These calculated values have been blurred a little, so none is exact

[approximate HSE06] HfO2 in Pca21, complex of a single O vacancy and a single Si atom replacing Hf at nearest-neighbour separation: binding energy with the Fermi level at mid-gap = 1.28 eV
[approximate HSE06] zinc-blende GaAs, Si_Ga-H_i pair: energy released by the reaction Si_Ga(+1) + H_i(-1) → Si_Ga–H_i(0) = 1.32 eV
[approximate DFT-HSE06] 4H-SiC in P63mc, vanadium (V, which isn't a vacancy) on Si's site next to a vacancy of C: binding energy Eb (Fermi level at the conduction band minimum, positive means attraction) = 2.1 eV
[approximate HSE06] α-Al2O3 in R-3c, C_Al-V_Al complex (remark: C_Al–v_Al(-4) may not be converged; v_Al can rearrange into a lower defect): binding energy (attraction positive) for C_Al(-1) + v_Al(-3) → C_Al–v_Al(-4) = -0.48 eV
[approximate HSE06] HfZrO4 in Pc, complex of nitrogen at an oxygen site and tantalum at a hafnium site, an ordered alloy: binding energy of the +3 complex = -0.26 eV
[approximate HSE06] fluorite CaF2, La on the Ca sublattice next to the H_i defect (remark: La_Ca–H_i(+2) is lower with its parts further apart): binding energy of the +2 complex = -1.14 eV
[approximate HSE06] bixbyite Sc2O3, 1NN complex of Mg on the Sc sublattice with a single F atom replacing O (remark: a level of F_O–Mg_Sc(-2) may be missing): ε(0/-2) − E_V = 5.97 eV
[approximate HSE06] monoclinic ZrO2 in P21/c, first-neighbour pair formed by Sr occupying one Zr site and a single Cl atom replacing O (remark: Cl_O–Sr_Zr(+1) has rearranged away from the named sites; the host may rearrange around Cl_O–Sr_Zr(+1)): +1/-1 thermodynamic level (from VBM) = 1.83 eV
[approximate HSE06] beta-Ga2O3 in C2/m, N substituting for O paired with substitutional Zn on the Ga sublattice: binding energy (positive if they attract) (N_O(-1) + Zn_Ga(-1) → N_O–Zn_Ga(-2)) = -0.47 eV
[approximate HSE06] wurtzite GaN, As_N substitutional defect and In occupying one Ga site on neighbouring sites: location of ε(+1/0) above the valence band edge = 0.31 eV
[approximate HSE06] zinc-blende SiGe in F-43m, nearest-neighbor pair of Sb replacing a Si atom and substitutional P on the Ge sublattice, an ordered alloy: binding energy (positive if they attract) (between neutral defects) = 0.24 eV
[approximate HSE06] h-BN in P63/mmc, Si substituting for B immediately neighbouring the C_B substitutional defect: neutral complex dissociation energy = 0.98 eV
[approximate HSE06] zinc-blende ZnS, Na on Zn's site next to Na on Zn's site: Fermi-level-dependent binding energy at mid-gap = -0.6 eV
[approximate HSE06] bixbyite Y2O3, 1NN complex of the Al-on-Y substitution with Hf on the Y sublattice: binding energy (Fermi level at the host's own trapped hole's level) = -0.49 eV
[approximate HSE06] MoS2 in P63/mmc, interstitial N atom in the -1 charge state, bulk 2H: migration barrier (within the (0 0 1) plane) = 2.32 eV
[approximate HSE06] beta-Si3N4 in P63/m, substitutional C on the Si site next to Ge at a site normally held by Si: pair binding energy (C_Si(-2) + Ge_Si(0) → C_Si–Ge_Si(-2)) = 0.54 eV
[approximate HSE06] bixbyite In2O3, C on O's site next to F on O's site: transition level above valence band (+3/+1) = 2.32 eV